Calculated results with some random noise added

## fluorite-type calcium difluoride [Fm-3m], He<sub>i</sub> migration, q = 0
approximate r²SCAN results
migration barrier (in all three dimensions): 1.65 eV

## SiC [P63mc], As migration by the interstitial mechanism, 4H, charge +1, unpaired electrons: 2
approximate r²SCAN results
remark: If the spin changes on the way, to 0 unpaired electrons, the barrier in HSE06 could be as low as 3.06 eV
migration barrier (within the (0 0 1) plane): 2.81 eV

## bixbyite diindium trioxide [Ia-3], He<sub>i</sub> migration, q = 0
approximate r²SCAN results
migration barrier (in all three dimensions): 1.02 eV

## InGaAs2 [P-4m2], B migration by the interstitial mechanism, ordered zinc-blende, charge +1
approximate HSE06 results
migration barrier (within the (0 0 1) plane): 1.11 eV